Neural-network predictions for real and hypothetical materials (not simulated directly).

[ML-r2SCAN+rVV10] Ti-terminated Ti2SnC(0001) (211 MAX type) covered by Co(0001) (remark: this method failed a lab check): work of separation = 4.94 J/m²
[ML-r2SCAN+rVV10] Cu(111) on NaF(001) (rock salt structure) (remark: this method failed a lab check): work of separation = 0.37 J/m²
[ML-r2SCAN+rVV10 with HSE06 band edges] LaAlO3(10−14) (rhombohedral perovskite type) covered by Rh(001): electron barrier = 2.05 eV
[ML-r2SCAN] LiDyP4O12 (C2/c): electronic permittivity = 2.63
[ML-r2SCAN] GeO2-ZnO-Ga2O3 glass (molar ratio 74.5:19.1:6.4) (remark: a learned potential made the glass): static dielectric constant = 8.2
[ML-r2SCAN+rVV10] C12H10Br2O3 (P-1, triclinic): shear modulus = 5.4 GPa
[ML-r2SCAN] PdCd11As24 (palladium cadmium arsenide) (C222, orthorhombic), (100) surface: surface energy = 0.47 J/m2
[ML-r2SCAN+rVV10] single-layer WSi2N4/Co(0001): unrelaxed work of separation = 0.47 J/m²
[ML-r2SCAN] amorphous SiO2/HfO2 gate stack with 3.6×10¹⁴ cations/cm² in its 50% Ce–50% In oxide dipole layer (remark: a learned potential made the glass; this method failed a lab check; the HfO2 is largely crystalline): threshold shift = -0.341 V
[ML-r2SCAN] Ta45P42Al13 glass (remark: a learned potential made the glass): formation energy = -0.49 eV/atom
[ML-r2SCAN+rVV10] I-42d AgGaSe2(110) on Fm-3m Xe(100) (remark: this method failed a lab check): work of separation = 0.12 J/m²
[an ML model of a learned potential] Si0.72Al0.28O0.99N0.58 glass: density = 2.70 g/cm³
[ML-r2SCAN+rVV10] Sr5Nb2O2 (strontium niobium oxide) (R-3c, rhombohedral), (11-23) surface: surface energy = 0.64 J/m2
[ML-r2SCAN] SrCa3Si3As5P (Imma, orthorhombic): mean lattice thermal conductivity with one isotope of each element at 300 K by the Boltzmann equation in r2SCAN = 1.92 W/(m K)
[ML-r2SCAN] GdNbB4 (gadolinium niobium boride) (C2/m, monoclinic), (20-1) surface: work function = 3.34 eV
[ML-r2SCAN] K2Sn2O3 (potassium tin oxide) (Pmmn, orthorhombic), (001) surface, from the bulk band edges: ionization energy = 3.55 eV
[ML-r2SCAN] intermetallic V14CrAu (Cmmm, orthorhombic): formation energy = -0.02 eV/atom
[ML-r2SCAN+rVV10] Fr2NaUSe4 (francium sodium uranium selenide) (P2/m, monoclinic): mean electron effective mass = 6.0 m_e
[ML-r2SCAN, quasi-harmonic to first order] MnTe (manganese telluride) (P6_3/mmc, hexagonal): mean linear thermal expansion at 300 K by r2SCAN = 17.2 10⁻⁶/K
[an ML model of a dielectric-dependent hybrid + SOC] NaNbO3/PbTi0.5Ge0.5O3 interface (substrate: BaSn0.5Ge0.5O3(001)) (remark: this method failed a lab check): electron barrier from the first layer into the second = 0.79 eV
[ML-r2SCAN with hybrid band edges] a-Y0.6Si0.4N1.13 on top of GaN (remark: a learned potential made the glass; this method failed a lab check): electron barrier = 0.84 eV
[ML-r2SCAN+rVV10] C28H32N2Ge2 (P-1, triclinic): hole mass = 6.6 m_e
[ML-HSE06 + SOC] ZnMgSe (Zn content 56.25%)/In0.6875Ga0.3125As0.4375P0.5625 interface (substrate: ZnSe(001)) (remark: this method failed a lab check): hole barrier from the first layer into the second = -1.15 eV
[ML-r2SCAN, quasi-harmonic to first order] AlAsO4 (P2/c, monoclinic): mean linear thermal expansion at 300 K by r2SCAN = 5.4 10⁻⁶/K